Rough figures, taken from calculations and perturbed at random.

[approximate DFT (r2SCAN)] The association energy (F(O)⁺ + Ti(Al)⁰ ⇌ (F(O)-Ti(Al))⁺, isolated defects minus complex) for the Ti(Al)–F(O) complex in corundum (aluminum oxide) is about -0.04 eV.
Within approximate DFT (r2SCAN), the association energy (Ge(Al)⁺ + Zn(Al)⁰ ⇌ (Ge(Al)-Zn(Al))⁺, isolated defects minus complex) for the Zn(Al)–Ge(Al) complex in α-aluminum oxide (R3̄c) comes to 0.29 eV.
Note on the Y(Hf)–Sr(Hf) complex in monoclinic ordered Hf₀.₅Zr₀.₅O₂ (Pc, ordered alloy): association energy (Sr(Hf)²⁻ + Y(Hf)⁻ ⇌ (Sr(Hf)-Y(Hf))³⁻, isolated defects minus complex) with approximate DFT (r2SCAN) is -0.10 eV.
The approximate hybrid DFT (HSE06) value of the association energy (N(B)⁰ + N(B)⁺ ⇌ (N(B)-N(B))⁺, isolated defects minus complex) for the N(B)–N(B) complex in h-boron nitride (P6₃/mmc) is about -0.17 eV.
The predicted association energy (In(Zn)⁺ + V(O)⁰ ⇌ (In(Zn)-V(O))⁺, isolated defects minus complex) for In on Zn's site next to a vacancy of O in wurtzite ZnO (P63mc), using approximate PBE0, is about 0.60 eV.
For a system consisting of the Hᵢ–V(Ti) complex in antiferrodistortive STO (remark: sensitive to the host's soft mode; the perfect host can distort, which the reference lacks; v_Ti can rearrange into a lower defect), the approximate hybrid DFT (HSE06) association energy (V(Ti)⁴⁻ + Hᵢ⁺ ⇌ (V(Ti)-Hᵢ)³⁻, isolated defects minus complex) is 1.74 eV.
With exchange and correlation described by approximate PBE0, the association energy (N(O)⁵⁺ + Sb(Sn)⁺ ⇌ (N(O)-Sb(Sn))⁶⁺, isolated defects minus complex) for the Sb(Sn)–N(O) complex in tetragonal rutile tin dioxide (remark: N_O–Sb_Sn(+6) may not be converged; the host may rearrange around N_O–Sb_Sn(+6); N_O(+5) can rearrange into a lower defect; N_O(+5) may not be converged; the host may rearrange around N_O(+5)) is about -0.8 eV.
The approximate PBE0 result for the association energy (Si(Hf)⁻ + Si(Hf)⁻ ⇌ (Si(Hf)-Si(Hf))²⁻, isolated defects minus complex) of Si on Hf's site next to Si on Hf's site in HfO2 (Pca21) is about 2.19 eV.
The approximate hybrid DFT (HSE06) value of the association energy (E_F at the VBM, isolated defects minus complex) for Sc on Si's site next to Sc on Si's site in 4H-SiC (P63mc) is about -0.23 eV.
Method: approximate DFT (r2SCAN); property: association energy (Ge(Al)⁺ + Mg(Al)⁰ ⇌ (Ge(Al)-Mg(Al))⁺, isolated defects minus complex); structure: Ge on Al's site next to Mg on Al's site in wurtzite AlN (P63mc); value: about -0.07 eV.
